Estimates, from a fitted model

# ML-estimated formation enthalpy [eV/atom]; ML-estimated volume per atom V₀ [Å³]
ThCo2: -0.25, 16.50
Th2Fe: -0.11, 25.2
Na2UCdSnO7: -2.3, 13.66
U2GeH4O10: -2.2, 12.77
ThZr2O6: -3.9, 12.94
InU3: -0.09, 23.6
Ca3Zr2UZn4O14: -3.0, 12.51
U0.71Ti2.29O6: -3.4, 11.65
PuSn2O6: -2.5, 12.74
CaPuO3: -3.5, 14.34
NpP2: -1.0, 19.00
U0.63Ti2.37O6: -3.4, 11.46
Cs8ThTl2F18: -3.0, 22.7
Th2SeN2: -2.2, 20.0
Y0.3Th0.7B5.7 (Pm-3m): -0.50, 9.96
UAl2 (P6/mmm): -0.31, 20.1
USnIrO7: -2.1, 13.33
PuP2O7: -2.8, 14.35
AmF3: -4.1, 13.19
PoBr2: -0.45, 34.0
ThTeO5: -2.4, 13.41